Estimates for ideal, clean interfaces

## In (001)/LaPt2 (111)
estimated r2SCAN+rVV10 results
work per unit area to separate the interface into two free surfaces: 2.26 J/m²

## I-42m V3S(100) on Fm-3m NiSi2(111)
estimated r2SCAN+rVV10 results
work per unit area to separate the interface into two free surfaces: 3.03 J/m²

## Na2PtO2 (001)/t-ZrO2 (100)
estimated r2SCAN+rVV10 results
work per unit area to separate the interface into two free surfaces: 1.02 J/m²

## Pt2Te3 (0001)/V3Sb (111)
estimated r2SCAN+rVV10 results
work per unit area to separate the interface into two free surfaces: 2.3 J/m²

## MoSi2 (101)/V3Si (110)
estimated r2SCAN+rVV10 results
work per unit area to separate the interface into two free surfaces: 4.81 J/m²

## Cu3Al (001)/BaMoO3 (100)
estimated r2SCAN+rVV10 results
work per unit area to separate the interface into two free surfaces: 1.85 J/m²

## Lu2Ti2O7 (110)/TiNiSn (110)
estimated r2SCAN+rVV10 results
work per unit area to separate the interface into two free surfaces: 1.39 J/m²

## Cmcm CaTi2O4(010) on Pbcn Mo2C(010)
estimated r2SCAN+rVV10 results
work per unit area to separate the interface into two free surfaces: 2.85 J/m²

## F-43m BP(100) on R-3m RbPrSe2(0001)
estimated r2SCAN+rVV10 results
work per unit area to separate the interface into two free surfaces: 0.49 J/m²

## ScAlN2 (100) [wurtzite (11-20)]/InGaSb2 (100) [zincblende (110)]
estimated r2SCAN+rVV10 results
work per unit area to separate the interface into two free surfaces: 0.73 J/m²

## MoB2 (10-11)/ScGe (111)
estimated r2SCAN+rVV10 results
work per unit area to separate the interface into two free surfaces: 2.97 J/m²

## CuAu (110)/Zr3AlN (021)
estimated r2SCAN+rVV10 results
work per unit area to separate the interface into two free surfaces: 3.71 J/m²

## Co2MnGa (111)/TiSi2 (001) (Cmcm)
estimated r2SCAN+rVV10 results
work per unit area to separate the interface into two free surfaces: 4.27 J/m²

## BaMoO3 (100)/VP (10-10)
estimated r2SCAN+rVV10 results
work per unit area to separate the interface into two free surfaces: 1.2 J/m²

## I4/mcm CuAl2(101) on Fm-3m Co2MnGa(100)
estimated r2SCAN+rVV10 results
work per unit area to separate the interface into two free surfaces: 3.97 J/m²

## R3m NiS(10-11) on P6/mmm SrAg5(0001)
estimated r2SCAN+rVV10 results
work per unit area to separate the interface into two free surfaces: 1.89 J/m²